Surrogate-model predictions for possibly hypothetical materials (not simulated directly):

crystal & functional & Gibbs free energy of grain boundary segregation [eV] \\
\hline
titanium containing dissolved niobium at 550 kelvin & ML-r2SCAN meta-GGA & -0.26 \\
silver containing dissolved tin at 750 kelvin & ML-r2SCAN meta-GGA & -0.13 \\
gold containing dissolved ruthenium at 650 kelvin & ML-r2SCAN meta-GGA & -0.10 \\
ruthenium containing dissolved gold at 850 kelvin & ML-r2SCAN meta-GGA & -0.68 \\
P in Cu at 900 K & ML-r2SCAN meta-GGA & -0.83 \\
O in Ti at 800 K & ML-r2SCAN meta-GGA & -0.07 \\
platinum containing dissolved zinc at 500 kelvin & ML-r2SCAN meta-GGA & 0.01 \\
cobalt containing dissolved beryllium at 900 kelvin & ML-r2SCAN meta-GGA & -0.31 \\
tantalum containing dissolved beryllium at 750 kelvin & ML-r2SCAN meta-GGA & -1.79 \\
aluminum containing dissolved technetium at 500 kelvin & ML-r2SCAN meta-GGA & -0.28 \\
aluminum containing dissolved tantalum at 550 kelvin & ML-r2SCAN meta-GGA & -0.32 \\
aluminum containing dissolved iodine at 550 kelvin & ML-r2SCAN meta-GGA & -1.79 \\
copper containing dissolved germanium at 500 kelvin & ML-r2SCAN meta-GGA & -0.39 \\
aluminum containing dissolved boron at 550 kelvin & ML-r2SCAN meta-GGA & -0.82 \\
platinum containing dissolved technetium at 900 kelvin & ML-r2SCAN meta-GGA & 0.02 \\
rhodium containing dissolved ruthenium at 750 kelvin & ML-r2SCAN meta-GGA & -0.10 \\
Pd in Au at 900 K & ML-r2SCAN meta-GGA & -0.06 \\
iridium containing dissolved gold at 800 kelvin & ML-r2SCAN meta-GGA & -0.68 \\
ruthenium containing dissolved gallium at 550 kelvin & ML-r2SCAN meta-GGA & -0.53 \\
Tl in Al at 900 K & ML-r2SCAN meta-GGA & -0.73 \\
H-doped hcp-Co at 900 K & ML-r2SCAN meta-GGA & -0.16 \\
aluminum containing dissolved cadmium at 450 kelvin & ML-r2SCAN meta-GGA & -0.39 \\
titanium containing dissolved selenium at 750 kelvin & ML-r2SCAN meta-GGA & -0.58 \\
palladium containing dissolved lead at 900 kelvin & ML-r2SCAN meta-GGA & -0.31 \\
aluminum containing dissolved tantalum at 750 kelvin & ML-r2SCAN meta-GGA & -0.31 \\
Hg in hcp Co at 700 K & ML-r2SCAN meta-GGA & -0.63 \\
Zn-doped hcp-Co at 550 K & ML-r2SCAN meta-GGA & -0.13 \\
nickel containing dissolved indium at 400 kelvin & ML-r2SCAN meta-GGA & -0.74 \\
Fe in Ta at 400 K & ML-r2SCAN meta-GGA & -0.91 \\
titanium containing dissolved calcium at 900 kelvin & ML-r2SCAN meta-GGA & -0.31 \\
I in Rh at 800 K & ML-r2SCAN meta-GGA & -1.29 \\
iridium containing dissolved potassium at 600 kelvin & ML-r2SCAN meta-GGA & -2.12 \\